Machine-learning estimates for known or invented materials

ML-r²SCAN run on cubic Ca₃AsN (space group Pm3̄m), (110) face finished: IP = 1.9 eV
ML-r²SCAN run on amorphous Fe65Si21B14 (remark: a learned potential made the glass) finished: energy of formation = -0.1 eV/atom
ML-PBEsol+U run on monoclinic Sr₃Cu₂Sc₂O₅S₂ (space group P2₁/c) (remark: without LO-TO splitting) finished: maximum zone-center phonon frequency (no LO-TO splitting) = 690 cm⁻¹
ML-r2SCAN with HSE06 band edges run on NbN in contact with Si(110) (remark: this method failed a lab check) finished: n-type Schottky barrier = 0.5 eV